Machine-learning estimates, not calculations

formula & symmetry & case & method & remark & result \\
\hline
monoclinic HfO2 & P21/c & Ni_{i}–In_{Hf} pair & ML-hybrid DFT (HSE06) & shallow levels aren't counted & trap level E_t − E_v (2−/3−) 5.51 eV \\
4H-SiC & - & W_{Si}–Be_{Si} pair & ML-hybrid DFT (HSE06) & shallow levels aren't counted & acceptor ionization energy (0/1−) 2.12 eV \\